Estimated by a model fitted to DFT

NbIr(100) on a RbTmS2(10-11) substrate by ML-r2SCAN+rVV10 (remark: this method failed a lab check: work of separation) → ideal work of separation 1.52 J/m²
Pm-3n Nb3Sn(110) on Immm V3B4(001) by ML-r2SCAN+rVV10 → ideal work of separation 5.11 J/m²